Estimated by a model fitted to DFT

[surrogate r2SCAN] ZnTe (F-43m), interstitial Mo diffusion, zinc-blende, charge +1: energy barrier for diffusion (excluding formation) = 1.02 eV
[surrogate HSE06] β-Si3N4 (P63/m), C on Si's site next to Sn on Si's site: fixed-charge binding energy (q = -2) = 1.06 eV